Machine-learning estimates, not calculations

surrogate r2SCAN+rVV10 run on Co (0001) on top of B-terminated Mo2B (001) (remark: this method has passed no lab check, and failed one on pairs that react) finished: ideal work of separation = 4.53 J/m2